Estimated by a model fitted to DFT

At the ML-predicted r²SCAN+rVV10 level, a C49 ZrSi2(001)/cubic Nb3Sn(100) stack shows a work of separation (WoS) of 3.2 J/m2.
At the ML-predicted r²SCAN+rVV10 level, a trigonal MgCl2(0001)/cubic Cs2GeF6(111) stack shows a work of separation (WoS) of 0.2 J/m2.
According to ML-predicted r²SCAN+rVV10, Pm-3m Ni3Si(111) on Pm-3m FeNi3(100) has a work of separation (WoS) of 4.6 J/m2.
At the ML-predicted r²SCAN+rVV10 level, Ag(001) on YSi(010) (CrB structure) (remark: this method has passed no lab check, and failed one on pairs that react) shows an interfacial cleavage energy of 1.8 J/m2.